Properties predicted by machine learning for real and hypothetical materials (not first-principles results):

Calculations on Zn3Co3Al (Cmcm) with ML-r²SCAN yield a plasma frequency of 3.87 eV.

With ML-r²SCAN, we obtain for FeBaN2 (C2/c) a plasma frequency of 0.97 eV.

Calculations on Nb2HfFeSe10 (Pm) with ML-r2SCAN+rVV10 yield a plasma frequency of 1.56 eV.

Calculations on LiNb2AsIr6Rh2 (P1) with ML-r²SCAN yield a plasma frequency of 3.12 eV.

Calculations on Cu4Te2SeS5 (Amm2) with ML-r2SCAN+rVV10 yield a plasma frequency of 2.11 eV.

Calculations on Sc4CoNi2Pd (R-3m) with ML-r²SCAN yield a plasma frequency of 4.18 eV.

Calculations on BiZr2BaO8 (P-3) with ML-r2SCAN+U yield a plasma frequency of 1.01 eV.

Calculations on PtRh2Ta3Sr3 (P-62m) with ML-r²SCAN yield a plasma frequency of 2.82 eV.

Calculations on Zn8CaBa3 (P3m1) with ML-r²SCAN yield a plasma frequency of 3.36 eV.

With ML-r²SCAN, we obtain for Rh2FeB (Pnma) a plasma frequency of 3.02 eV.

With ML-r2SCAN+rVV10, we obtain for MgCuCaSe3 (P21/m) a plasma frequency of 1.92 eV.

With ML-r²SCAN, we obtain for YbCoSi2 (Cmcm) a plasma frequency of 3.91 eV.

Calculations on TbIrGe (I-42m) with ML-r²SCAN yield a plasma frequency of 2.15 eV.

With ML-r²SCAN, we obtain for Sn4Ni6Ca3Sr12Na6 (P222) a plasma frequency of 1.51 eV.

Calculations on Ir2Cu2ZrCa (P-62c) with ML-r²SCAN yield a plasma frequency of 3.26 eV.

With ML-r²SCAN, we obtain for Al2FeMg (Cmcm) a plasma frequency of 3.30 eV.

With ML-r²SCAN, we obtain for Zn2Pd3Ba (P6/mmm) a plasma frequency of 4.73 eV.

Calculations on Sn2Ru2Mg2Y (R-3m) with ML-r²SCAN yield a plasma frequency of 3.76 eV.

With ML-r²SCAN, we obtain for Pd4Ni2In15Cd3Zr6 (Cmmm) a plasma frequency of 2.85 eV.

Calculations on Al9SiPdRu2 (C2/m) with ML-r²SCAN yield a plasma frequency of 3.75 eV.

With ML-r²SCAN, we obtain for MnCoNi6Au (I-4m2) a plasma frequency of 5.29 eV.

Calculations on OSc3Zn2 (P4/mmm) with ML-r²SCAN yield a plasma frequency of 3.25 eV.

With ML-r2SCAN+rVV10, from the Fermi surface, we obtain for Pa3V5 (Cmcm) a mean plasma frequency of 2.34 eV.

With ML-r²SCAN, we obtain for Mg7Tb2 (Cmcm) a plasma frequency of 2.96 eV.